| Crystal | Space group | Method | Remark | Result |
|---|---|---|---|---|
| amorphous As94Co6 oxide | - | ML-r2SCAN+rVV10 | a learned potential made the glass | formation energy per atom -1.47 eV atom⁻¹ |
| Re (0001)/α-In2Se3 monolayer (tetrahedral In down) | - | ML-r2SCAN+rVV10 | - | unrelaxed work of adhesion 3.04 J/m2 |
| sulvanite-type Cu3TaTe4 (110)/cubic SiC2N4 (110) | - | ML-r2SCAN+rVV10 | this method failed a lab check | work of separation (WoS) 0.37 J/m2 |
| SnMo6S8 | R-3 | ML-r2SCAN | - | predicted band gap 0.00 eV |
| amorphous B0.45Si0.28Al0.27O0.66N0.66 | - | ML-r2SCAN+rVV10 | a learned potential made the glass | density (d) 2.53 g/cm3 |
| CdPd4S5 | I-4m2 | ML-r2SCAN+rVV10 | - | G 20.0 GPa |
| K8SiSe6S12 | P-1 | ML-r2SCAN and r2SCAN+rVV10 | - | static k value 7.1 |
| R-3m KDyS2(10-14) on P-3m1 CaMg2N2(0001) | - | ML-r2SCAN+rVV10 with HSE06 band edges | 4f levels left out | band offset VBM(KDyS2) − VBM(CaMg2N2) -1.21 eV |